Rough figures, taken from calculations and perturbed at random.

Based on approximate r2SCAN+rVV10 with HSE06 band edges, the valence offset (film less substrate) for Pna21 ZnCl2(010) on F-43m ZnTe(110) is estimated at about -2.93 eV.
For the Si0.75Ge0.25/Si(110) heterojunction with Te on an interfacial Ge or Si site (1.19×10¹⁴ per cm²) (remark: the alloy is an ordered stand-in), the energy relative to the main interface site (in place of Si, in the fifth atomic layer of Si) at the approximate r2SCAN meta-GGA level of theory is 0.0 eV.
Approximate HSE06 hybrid DFT binding energy (positive if they attract) (between neutral defects) for the vacancy-lanthanum pair (VO–LaZr) in O4SiZr (#141): 3.78 eV.
For a system consisting of vacancy-mediated platinum diffusion on the rhodium sublattice in Rh (#225, fcc), the approximate r2SCAN meta-GGA top of the highest hop in which the guest moves is 1.86 eV.
We consider indium in nickel at 550 K, for which the approximate r2SCAN meta-GGA free energy of segregation to grain boundaries is -0.62 eV.
The approximate r2SCAN meta-GGA lowest energy found relative to the nearest pair (charge +1, 3.85 Å apart) for the nitrogen-germanium pair (NSi–GeSi) in Si-I is -0.09 eV.
Approximate HSE06 hybrid DFT | the vacancy-nitrogen pair (VO–NO) in GaInO4Zn (#10, an ordered alloy) | binding energy (positive if they attract) (between neutral defects) | about 1.0 eV
Modelling P4/nmm Bi2OS2(001) on Fd-3m MgAl2O4(100) with approximate r2SCAN+rVV10 with HSE06 band edges, one finds that the valence offset (film less substrate) is 1.78 eV.
Using approximate HSE06 (Ansatz, unrelaxed), we find that the segregation energy from the bulk for the boron impurity occupying silicon site 1 in plane 3, surrounded by 4 Si, at an amorphous Ni0.50Si0.50 contact on silicon (sample 1) is -0.5 eV.
Turning to vacancy-mediated copper diffusion on the molybdenum sublattice in Mo (#229, bcc), the approximate r2SCAN meta-GGA migration barrier (in all three dimensions) amounts to 1.77 eV.
For a system consisting of 1L-PtSeS/1L-ZrS2 (remark: this method failed a lab check: barrier for holes), the approximate r2SCAN+rVV10 with HSE06 band edges hole barrier from the lower sheet into the upper is about -0.40 eV.
If approximate r2SCAN meta-GGA is used for a (10-11) grain boundary in Ru with O at interstitial site 1, in a 2-fold supercell, the resulting segregation energy per defect is about -0.95 eV.
Approximate r2SCAN+rVV10 with HSE06 band edges predicts the conduction offset (film less substrate) for tetragonal CsAgO (101) grown on tetragonal BaCu2O2 (100) to be -0.80 eV.
Checked the approximate PBE0 transition level above valence band (0/-1) for the lithium-lanthanum pair (Li_i–La_Hf) in monoclinic HfO2 (#14) (remark: some electrons of La_Hf–Li_i(-1) may be the host's own) and got 5.63 eV.
Going by approximate r2SCAN+rVV10 with HSE06 band edges, the valence offset (film less substrate) for cubic ScNiSb (100) grown on orthorhombic MoO3 (100) should be about 3.24 eV.
The approximate r2SCAN meta-GGA functional places the segregation energy (from the interior of Si0.75Ge0.25) for the Si/Si0.75Ge0.25(001) heterostructure with Al replacing an interfacial Ge or Si atom (0.83×10¹⁴ per cm²) (remark: the alloy is an ordered stand-in) at about -0.01 eV.
If you need the segregation energy from the bulk for the Al-doped a-Ti0.50Si0.50/Si contact (wide sample 9, dopant on Si site 5 in plane 1, coordination: 2 Ti + 3 Si), approximate r2SCAN (VASP, unrelaxed, cutoff ev: 450, datasets: semicore) gives -1.1 eV.
